Values estimated by a neural network

Li$_2$MnI$_2$Br$_4$ in No. 139
functional: ML-r2SCAN+U+rVV10
hole effective mass m$_h$* in the (001) plane: 1.16 m_0

MgMn$_4$Pt$_5$ in No. 123
functional: ML-DFT (r2SCAN)
hyperbolic bandwidth: 0.000 eV